Machine-learning estimates, not calculations

[surrogate HSE06] polar orthorhombic HfO2 (Pca2_1, orthorhombic), lutetium–oxygen defect pair (Lu_Hf–O_i) (remark: shallow levels aren't counted): (−1/−3) charge transition level below the CBM = 3.61 eV
[surrogate HSE06] 4H-SiC (P63mc), vacancy of C next to interstitial vanadium (V, which isn't a vacancy): association energy for Va_C^{+2} + vanadium_i^{+1} ⇌ (Va_C-vanadium_i)^{+3} (positive = bound) = 1.32 eV